These calculated values have been blurred a little, so none is exact

zinc-blende SiGe (space group F-43m), Sb_Si-H_i pair, an ordered alloy | approximate HSE06 (remark: Sb_Si–H_i(0) can rearrange into a lower defect; Sb_Si–H_i can rearrange into a lower defect) | stabilization energy of the pair in Sb_Si(+1) + H_i(-1) → Sb_Si–H_i(0) 0.76 eV
wurtzite GaN, substitutional Mn on the Ga site adjacent to As at a site normally held by N | approximate HSE06 | reaction energy gain for As_N(0) + Mn_Ga(+2) → As_N–Mn_Ga(+2) 1.66 eV